Surrogate-model predictions

We ran ML-estimated HSE06 on Ge on Si's site next to Zn on C's site in 3C-SiC and found that its stabilization energy of the pair in Ge_Si(0) + Zn_C(+2) → Ge_Si–Zn_C(+2) is 0.16 eV.
When interstitial Mn next to the Hf_Ga substitutional defect in wurtzite GaN is calculated with ML-HSE06, the energy released by the reaction Hf_Ga(+1) + Mn_i(+2) → Hf_Ga–Mn_i(+3) is -0.88 eV.
When the Be_In-Si_Zn complex in crystalline InGaZnO4, with Ga and Zn ordered in rows is calculated with surrogate HSE06, the binding energy of the neutral pair is 2.96 eV.
We ran ML-estimated HSE06 on P substituting for Al and Al on the O sublattice side by side in α-Al2O3 in R-3c and found that its binding energy of the complex formed via Al_O(-1) + P_Al(0) → Al_O–P_Al(-1) is 3.42 eV.
We ran surrogate HSE06 on the 1NN complex of substitutional I on the O site with the Br-on-O substitution in monoclinic HfO2 and found that its binding energy at E_F = the host's own trapped hole's level is -1.74 eV.
When the 1NN complex of a single Al vacancy with one Ag atom in place of a host Al atom in wurtzite AlN is calculated with ML-estimated HSE06, the binding energy with pair and constituents neutral is 1.41 eV.